Predictions of a model fitted to DFT for materials that may not exist (not calculations)

Task: estimate the ML-r²SCAN result for orthorhombic La11Cr4UB20 (space group Fmmm).
Answer: ρ_calc 6.5 g/cm³